# A fitted model's guesses for real and hypothetical materials (not calculations)

## (001) Pt5ScS surface (space group #123)
ML-r2SCAN results
work function: 5.62 eV